# ML estimates for possibly hypothetical materials

Calculations on the junction between InxGa1−xAs (x = 0.75) and AlAs1−xSbx (x = 0.75) on a (110) InAs substrate with ML-HSE06 + SOC (remark: this method failed a lab check) yield a valence band offset ΔE_v (positive if lower in AlAs0.25Sb0.75) of -0.1 eV. With ML-HSE, we obtain for Sb on Ge's site in GeS (Pnma) (remark: further charges may be stable) a (-1/0) acceptor level above the valence band of 1.4 eV. Calculations on Sr6Ge3WO14 (Pmm2) with ML-r2SCAN+U yield a bulk elastic modulus of 131 GPa. With ML-HSE, we obtain for CsCd2AsTe (P212121) an estimated VBM–CBM gap of 1.3 eV. Calculations on the interface between crystalline Nb3ScC4 and a-HfO2, with 7 O/nm² at the interface with ML-r²SCAN (remark: a learned potential made the glass; this method failed a lab check) yield an effective workfunction Φ_eff of 3.9 eV. With ML-r2SCAN+rVV10, we obtain for Be3Bi2Sb2S9 (Fdd2) an estimated VBM–CBM gap of 1.6 eV. With ML-r2SCAN+rVV10 with HSE06 band edges, we obtain for a film of NiAl(110) on scheelite-type CaWO4(001) an n-type Schottky barrier height of 1.1 eV. With ML-r²SCAN, we obtain for Zr2ON2 (Cmc2_1) an effective mass of a hole (m*_h) of 1.3 m₀. With ML-r2SCAN+U, we obtain for Cu3Mn4O12 (Immm) an E_f of -1.4 eV/atom. With ML-r²SCAN, we obtain for NaLi3Hg2O4 (C222) an estimated VBM–CBM gap of 2.5 eV. Calculations on a Cl(O) center in Li4P2O6 (P-3m1) with ML-HSE (remark: further charges may be stable) yield a (-1/0) acceptor level above the valence band of 4.1 eV. Calculations on Pnma GdScO3(001) on Fm-3m CsF(100) with ML-r2SCAN+rVV10 with HSE06 band edges (remark: 4f levels left out) yield a valence band offset ΔE_v (positive if lower in CsF) of 3.2 eV. Calculations on the junction between GaP and InxAl1−xP (x = 0.3125) on a (001) InAs substrate with ML-HSE06 + SOC (remark: this method failed a lab check) yield a valence band offset ΔE_v (positive if lower in In0.3125Al0.6875P) of 0.5 eV. With ML-r2SCAN+rVV10, we obtain for monolayer MoSi2N4 on Sn(100) an unrelaxed separation energy per unit area of 0.3 J/m2. Calculations on Zr4CuSi8Ni6Rh (P-3m1) with ML-r²SCAN yield an estimated VBM–CBM gap of 0.0 eV. Calculations on Hf6ScNb3Sn(110) (Im-3m) with ML-r²SCAN yield a work function Φ of 4.1 eV. Calculations on Al on Be's site in Be4Te3Se (P-4m2) with ML-HSE (remark: further charges may be stable) yield a (0/+1) donor level above the valence band of 2.4 eV. With ML-r²SCAN, we obtain for AuGa3O6 (Pmna) a CBM effective mass of 1.0 m₀. With ML-HSE06 + SOC, we obtain for In0.5Ga0.5P/Zn0.0625Mg0.9375S on GaAs(001) (remark: this method failed a lab check) a valence band offset ΔE_v (positive if lower in Zn0.0625Mg0.9375S) of 2.0 eV. Calculations on Zn migration by the vacancy mechanism in ZnBe3Te4 (P63mc) (charge: 2, path: the easiest) with ML-r2SCAN+rVV10 on a learned potential's paths yield a migration barrier of 1.2 eV. With ML-r²SCAN, we obtain for In2TeSe2 (Fdd2) a high-frequency dielectric constant ε_∞ (r2SCAN) of 7.0. Calculations on Ag4Zn3Ga (Pm) with ML-r²SCAN yield a bulk elastic modulus of 98 GPa. With ML-r2SCAN+rVV10, we obtain for Ta3Ge (P42/n) an E_f of -0.3 eV/atom. Calculations on PdPt3 (C2/m) with ML-GGA-PBEsol yield a shear modulus of elasticity of 68 GPa.